Formula	Symmetry	System	Method	Remark	Result
C2/m Ga2O3(100)/P3_121 AlPO4(0001) heterointerface	-	-	ML-r2SCAN+rVV10 with HSE06 band edges	-	valence band offset (Ga2O3 relative to AlPO4) 0.3 eV
Ce2Ta6Nb3Ge8Au2	Imm2, orthorhombic	-	ML-DFT-r2SCAN	-	bulk modulus K 159 GPa
HgGeF6 (0001)	R-3, rhombohedral	from the bulk band edges	ML-DFT-r2SCAN	-	VBM depth below vacuum 10.0 eV
Na5Sn2Bi	P4/mmm, tetragonal	-	ML-DFT-r2SCAN	-	plasma energy ħω_p 3.2 eV
monolayer WSe2/VSe2 interface	-	-	ML-r2SCAN+rVV10	-	rigid work of separation 0.3 J/m2
amorphous Ge54As19Se27	-	-	ML-r2SCAN+rVV10	a learned potential made the glass	Young's modulus 45 GPa
C14H14N4O7	R3, rhombohedral	-	ML-DFT-HSE06	-	ΔHf -0.2 eV/atom
ZnSb2Se4	Pnma, orthorhombic	-	ML-r2SCAN and HSE06	-	εs 34
AgHgAsS4 (10-1)	Pc, monoclinic	from the bulk band edges	ML-DFT-r2SCAN	-	VBM depth below vacuum 6.1 eV
GeSO	R3c	(21-31) surface	ML-r2SCAN+D4	-	VBM depth below vacuum 6.5 eV
NaHfTiFeO6	C2/c, monoclinic	-	ML-r2SCAN+U	without LO-TO splitting	highest Γ-point phonon frequency 798 1/cm
β-(Al0.75In0.25)2O3/β-Al0.75In0.25GaO3 heterostructure grown on β-AlIn0.5Ga0.5O3(−201)	-	-	an ML model of a dielectric-dependent hybrid + SOC	this method failed a lab check	conduction band offset (β-Al0.75In0.25GaO3 relative to β-Al1.5In0.5O3) -0.5 eV